Machine-learning estimates (not simulated directly)

[ML-r2SCAN with HSE06 band edges] PdSb2 contact on GaN (0001) (remark: this method failed a lab check): n-type Schottky barrier height = 0.8 eV
[ML-r2SCAN with HSE06 band edges] RuB2 contact on Ga2AsP (110) (remark: this method failed a lab check): n-type Schottky barrier height = 1.0 eV
[ML-r2SCAN with HSE06 band edges] TiPt3 contact on O-terminated diamond (001) (remark: this method failed a lab check): n-type Schottky barrier height = 3.2 eV
[ML-r2SCAN with HSE06 band edges] Pt2Ga3 contact on InGaP2 (001) (remark: this method failed a lab check): n-type Schottky barrier height = 0.9 eV
[ML-r2SCAN with HSE06 band edges] Ta2C on Si(001), with segregated Ir (remark: this method failed a lab check): n-type Schottky barrier height = 0.4 eV
[ML-r2SCAN with HSE06 band edges] IrSi contact on AlN (000-1) (remark: this method failed a lab check): n-type Schottky barrier height = 2.3 eV
[ML-r2SCAN with HSE06 band edges] ZrRuSi contact on 4H-SiC (0001) (remark: this method failed a lab check): n-type Schottky barrier height = 1.2 eV
[ML-r2SCAN with HSE06 band edges] Ti2AlC contact on Ge (110) (remark: this method failed a lab check): n-type Schottky barrier height = 0.4 eV